These calculated values have been blurred a little, so none is exact

baddeleyite-type HfO2, Sc(Hf)–Si(Hf) pair by approximate hybrid DFT (HSE06) -> binding energy (positive if they attract) (Sc_Hf(-1) + Si_Hf(-1) → Sc_Hf–Si_Hf(-2)) 0.24 eV